Within ML-r2SCAN+rVV10, the Pb(111)/CaSnO3(001) interface (remark: this method failed a lab check) is found to have an equilibrium contact angle of 57 deg. Within ML-DFT (r2SCAN), Pd6SnWS8 [F-43m] is found to have a formation energy with SOC of -0.4 eV per atom.